Approximate values from a learned model

Calculations on F9Fr3HgZn2 (space group P-3m1, #164) with ML-r²SCAN yield an electron DOS effective mass of 0.4 m0.
Calculations on ClF2RbTl2 (space group R-3, #148) with ML-r2SCAN+rVV10 yield an electron DOS effective mass of 1.7 m0.
Calculations on LaSeI (space group Pmmn) with ML-r2SCAN+rVV10 yield an electron DOS effective mass of 3 m0.
Calculations on Br4CdLi2 (space group Pnma, #62) with ML-r2SCAN+rVV10 yield an electron DOS effective mass of 0.4 m0.
Calculations on Se5Si4Te5Tl4 (space group Cmcm, #63) with ML-r²SCAN yield an electron DOS effective mass of 1.2 m0.
With ML-r2SCAN+rVV10, we obtain for GaI2 (space group R3c) an electron DOS effective mass of 2.0 m0.
With ML-r2SCAN+rVV10, we obtain for Br7La3Zr (space group P1, #1) an electron DOS effective mass of 5 m0.
With ML-r²SCAN, we obtain for Ca3H10Sr2 (space group C2/m, #12) an electron DOS effective mass of 1.7 m0.
Calculations on Bi3Br4O4Y (space group Pmm2, #25) with ML-r2SCAN+rVV10 yield an electron DOS effective mass of 0.4 m0.
Calculations on BaDySn2ClF8 (space group Imma) with ML-r²SCAN yield an electron DOS effective mass of 1.1 m0.
Calculations on Al8Be2O16Si (space group R3, #146) with ML-r²SCAN yield an electron DOS effective mass of 0.4 m0.
Calculations on Ba2Ge2S5 (space group P21/c) with ML-r²SCAN yield an electron DOS effective mass of 1.5 m0.
Calculations on AsCdRbSe3 (space group P21/m, #11) with ML-r2SCAN+rVV10 yield an electron DOS effective mass of 0.9 m0.
Calculations on CdUO4 (space group R-3m) with ML-r²SCAN yield an electron DOS effective mass of 11 m0.
With ML-r²SCAN, we obtain for Cs2K4Zn2O5 (space group C2/m) an electron DOS effective mass of 0.4 m0.
Calculations on I6Li3Sc (space group C2, #5) with ML-r2SCAN+rVV10 yield an electron DOS effective mass of 5 m0.
Calculations on Mn2TiWO8 (space group Cmmm) with ML-r2SCAN+U yield an electron DOS effective mass of 3 m0.
Calculations on Eu6O12U (space group R-3, #148) with ML-r²SCAN yield an electron DOS effective mass of 12 m0.
With ML-r2SCAN+rVV10, we obtain for GeSiTe3 (space group R-3, #148) an electron DOS effective mass of 0.9 m0.
With ML-r2SCAN+rVV10, we obtain for F9MoOV (space group P21/c, #14) an electron DOS effective mass of 28 m0.
Calculations on CaSn(AsO4)2 (space group C2/m) with ML-r²SCAN yield an electron DOS effective mass of 0.5 m0.
Calculations on CrInGa2SnS8 (space group C2/c) with ML-r²SCAN yield an electron DOS effective mass of 0.9 m0.
With ML-r²SCAN, we obtain for ScGa2AgTeS6 (space group P4/mmm) an electron DOS effective mass of 1.1 m0.
Calculations on K6SrScCl11 (space group C2) with ML-r2SCAN+rVV10 yield an electron DOS effective mass of 21 m0.
Calculations on Ag2F22MnPdZr4 (space group C2, #5) with ML-r²SCAN yield an electron DOS effective mass of 14 m0.
Calculations on BrF11H10N3O (space group P-1, #2) with ML-r2SCAN+rVV10 yield an electron DOS effective mass of 14 m0.
Calculations on K6Se7Sn2 (space group C2/c, #15) with ML-r2SCAN+rVV10 yield an electron DOS effective mass of 0.4 m0.
Calculations on NbVCoO6 (space group P3) with ML-r2SCAN+U yield an electron DOS effective mass of 8 m0.
Calculations on Ca3CeP6Th2 (space group C2/m, #12) with ML-r2SCAN+rVV10 yield an electron DOS effective mass of 16 m0.
Calculations on Y2Mg5NiRuO11 (space group P21/c) with ML-r2SCAN+U yield an electron DOS effective mass of 9 m0.
With ML-r2SCAN+rVV10, we obtain for Ag6P8S25Te4Tl10Zn5 (space group C2/c, #15) an electron DOS effective mass of 1.4 m0.
With ML-r²SCAN, we obtain for O7Sn2Yb2 (space group Fd-3m, #227) an electron DOS effective mass of 10 m0.